Machine-learning estimates, not calculations

## YF3 (Pnma), migration of interstitial As, orthorhombic, charge +1
ML-predicted r2SCAN results
activation energy for migration: 1.02 eV

## ZrO2, interstitial Sc carrying total charge +3, tetragonal
estimated r2SCAN results
migration barrier: 2.52 eV

## SnO2 (P42/mnm), Si substituting O and migrating via a O vacancy in charge state 0, rutile
ML-predicted HSE06 results
rate-limiting migration barrier: 2.67 eV

## HfO2 (P21/c), interstitial Cd atoms, q = 0, monoclinic
surrogate HSE06 results
migration barrier: 2.17 eV

## TiO2 (P42/mnm), +3 state of F(O) diffusing via V(O), rutile
ML-predicted r2SCAN results
migration barrier: 1.03 eV

## InGaZnO4 (P2/m), +1 state of interstitially diffusing P, ordered crystalline
ML-predicted r2SCAN results
kinetic barrier to long-range diffusion: 1.24 eV

## Ga2O3 (C2/m), interstitial silver diffusion, β-phase, charge +2
ML-estimated HSE06 results
migration enthalpy: 0.32 eV

## α-quartz GeO2 (P3_121, No. 152), migration of the vanadium interstitial, charge state +3
estimated r²SCAN results
migration barrier: 0.94 eV